Estimates from a network trained on simulations for possibly hypothetical materials:

According to ML-r2SCAN+rVV10 with HSE06 band edges, the tetragonal HfO<sub>2</sub>(101)/trigonal CaMg<sub>2</sub>Bi<sub>2</sub>(0001) heterojunction has a valence band lineup (HfO<sub>2</sub> measured from CaMg<sub>2</sub>Bi<sub>2</sub>) of -5.1 eV.